1. Bi2FeNb3O12 (space group #7): ML-r²SCAN+U effective mass of holes 4.9 m_0
2. amorphous 72.8PbO·18.5MgO·8.7Al2O3: ML-r²SCAN+rVV10 (remark: a learned potential made the glass) density ρ 7.11 g/cm^3
3. K3Re2OBr10 (space group I422): ML-r²SCAN+rVV10 electron effective mass 10.5 m_0
4. La2Pd(001) (space group #62): ML-r²SCAN work function Φ 2.56 eV
5. Ca6Y11Ag3Te17Se10 (space group #14): ML-r²SCAN+rVV10 formation energy from the elements -1.66 eV atom⁻¹
6. SrCu2GeS4 (space group #152): ML-r²SCAN electron effective mass 0.30 m_0
7. amorphous Nb50In43Ag7 oxide: ML-r²SCAN (remark: a learned potential made the glass) low-frequency dielectric constant 20.6
8. CsCl-type HoHg(110) on orthorhombic ZnSiN2(120): ML-r²SCAN+rVV10 with HSE06 band edges (remark: this method failed a lab check; 4f levels left out) n-type SBH 2.32 eV
9. amorphous Ge10As22Se68: ML-r²SCAN+rVV10 (remark: a learned potential made the glass) Young's modulus E 13.8 GPa
10. Ba2UTiAs2O12 (space group P-1), (111) surface, from the bulk band edges: ML-HSE06 IP 8.03 eV
11. TiO2 (space group #12), interstitial H atom (H(i)): ML-HSE06 (remark: further charges may be stable) charge-state transition level (0/1+) referenced to the VBM 3.93 eV
12. ordered Mg2In0.5Ga0.5AgSe4 (space group #14), neutral Se vacancy defect (VSe), Se-rich: ML-r²SCAN+rVV10 formation energy 2.43 eV